| Compound | Space group | Case | Theory | Remark | Result |
|---|---|---|---|---|---|
| Be2BaSi3O9 | P-1 | thulium dopant on a barium site (Tm_Ba) | ML-DD-RSH-CAM | further charges may be stable; 4f levels left out | transition level above valence band (+1/0) 7.22 eV |
| Ru3Hf deposited on amorphous Al2O3, with 4.5 interfacial O atoms per nm² | - | - | ML-r2SCAN | a learned potential made the glass; this method failed a lab check | effective work function 4.64 eV |
| La (001) on MgF2 (101) | - | - | ML-r²SCAN+rVV10 | this method failed a lab check | work of separation 0.83 J/m² |
| Ga3TlAl12As16 | Pmn21 | - | ML-r2SCAN | - | bulk modulus 73 GPa |
| MgLiK2O4 | C2/m | - | ML-r²SCAN+U | - | hole mass 5.2 m_e |
| CaZnIn | Imm2 | - | ML-r2SCAN | - | energy of formation -0.49 eV/atom |
| amorphous Co58Ti22Ge20 oxide | - | - | ML-r²SCAN+rVV10 | a learned potential made the glass | density 4.78 g/cm³ |
| film of TaSi2 on β-Ga2O3 (001) | - | - | ML-r2SCAN | - | interface energy 1.43 J/m² |
| amorphous 82.8HfO2·7.5Al2O3·9.7ZrO2 | - | - | ML-r2SCAN | a learned potential made the glass | static dielectric constant 18.4 |
| GaPt3 | Pm-3n | Ga_Pt–Pt_Ga double antisite, charge: 0 | ML-r2SCAN | - | energy to exchange two nearby atoms 1.33 eV |
| Mo2Ag2Al5Ta16Sc | P42/mmc | - | ML-r2SCAN | - | predicted band gap 0.00 eV |
| amorphous Si82B18 oxynitride with 59% N | - | - | ML-r²SCAN+rVV10 | a learned potential made the glass | formation energy -1.69 eV/atom |